Estimates, from a fitted model

For each compound: ML-estimated bandgap [electron volts]; ML-estimated static dielectric constant; ML-estimated enthalpy of formation from the elements [eV/atom]; ML-estimated high-frequency dielectric constant; ML-estimated Debye θ [K]
Zn0.99Cd0.01Te: 2.26, 10.0, -0.60, 7.3, 220
Na2In4Te7: 1.48, 14.4, -0.58, 7.8, 140
Dy2.8Tm1.2Te3S4: 1.25, 16.3, -1.90, 7.8, 210
K2NaYbCl6: 3.72, 6.5, -2.40, 2.46, 210
MnZn(GeC2)2: 2.10, 11.8, 0.21, 7.1, 470
CdCl2I10N10O16S2: 2.32, 5.7, -0.18, 3.70, 140
MnBiSe3: 0.55, 35.6, -0.51, 13.4, 170
Na2In8SiSe6S9: 2.37, 10.7, -0.82, 5.5, 200
scandium tribromide: 3.95, 7.3, -1.99, 3.78, 170
orthorhombic ZnY3AgS6 (No. 62): 2.52, 12.9, -1.79, 6.0, 300
Ba1.6Sr0.4SmTaO6: 4.39, 35.1, -3.45, 4.27, 380
Bi3TeAsO9: 3.10, 29.2, -1.32, 4.96, 250
SrAl0.2Sc1.8O4: 5.44, 17.5, -3.69, 3.90, 570
Sr2Ni0.96Mg0.04WO6: 3.19, 17.1, -2.64, 4.29, 420
Ge6Te10Pb0.8Sn0.2: 0.65, 35.2, -0.18, 17.4, 160
Lu0.2In0.8N: 1.50, 13.6, -0.45, 6.4, 380